Surrogate-model predictions for real and hypothetical materials (not simulated directly).

We ran ML-HSE06+SOC on the junction between InGaP (In fraction 0.3125) and InAs on a (001) Al0.9375Ga0.0625As substrate (remark: this method failed a lab check) and found that its VBO (first layer relative to the second layer) is -0.70 eV.
When amorphous Nb33Ti28Te28Zr11 oxide is calculated with ML-r2SCAN (remark: a learned potential made the glass), the static dielectric constant is 24.5.
We ran ML-HSE06 on CsGaSe2O8 in P-3 and found that its ε∞ is 2.65.
When the junction between BaZrO3 and BiInS3 on a (001) KTa0.75Nb0.25O3 substrate is calculated with an ML model of a dielectric-dependent hybrid+SOC (remark: this method failed a lab check), the VBO (first layer relative to the second layer) is -0.74 eV.
When the W_{Ta} defect in TaScO4 in P2/c is calculated with ML-r2SCAN with HSE06 band edges (remark: further charges may be stable), the transition level ε(−/0) measured from the VBM is 4.67 eV.
We ran ML-r2SCAN+rVV10 on a-Ti0.71Bi0.17Hf0.12O1.915 (remark: a learned potential made the glass) and found that its Young modulus is 111 GPa.
When the Sb_{Sn} defect in SnMgCu2Te4 in I-42m is calculated with ML-HSE06 (remark: further charges may be stable), the transition level ε(−/0) measured from the VBM is 0.86 eV.
When the junction between SiGe (Ge fraction 0.75) and InGaP (In fraction 0.375) on a (001) Ge substrate is calculated with ML-HSE06+SOC (remark: this method failed a lab check), the VBO (first layer relative to the second layer) is 0.74 eV.
We ran an ML model of a dielectric-dependent hybrid+SOC on the junction between SrHf0.75Ti0.25O3 and PbTiO3 on a (001) LaScO3 substrate (remark: this method failed a lab check) and found that its CBO (second layer relative to the first layer) is -1.16 eV.
We ran ML-r2SCAN+rVV10 on LiAgHg2Te2Cl2 in P-1 and found that its valence-band hole effective mass is 0.92 m_0.
We ran ML-r2SCAN on Ga2Fe6Ge in I4/mmm and found that its average linear thermal expansion coefficient at 300 K is 14.1 10⁻⁶/K.
We ran ML-r2SCAN+rVV10 on Cd2La3As4 in C2/m and found that its estimated VBM–CBM gap is 0.00 eV.
When Be2La2GeO7 in P-421m is calculated with ML-r2SCAN, the static dielectric constant ε0 is 12.3.
When the junction between In0.3125Al0.6875As0.5625P0.4375 and Al0.5625Ga0.4375As0.5625P0.4375 on a (001) GaAs substrate is calculated with ML-HSE06+SOC (remark: this method failed a lab check), the VBO (first layer relative to the second layer) is -0.06 eV.
We ran ML-r2SCAN on a dilute Cu solute in Ta in Im-3m and found that its impurity solution energy relative to its pure element is 0.69 eV.
We ran ML-RPBE on the (110) surface of Ga3IrHo2 in Cm and found that its H adsorption energy (RPBE) is -0.46 eV.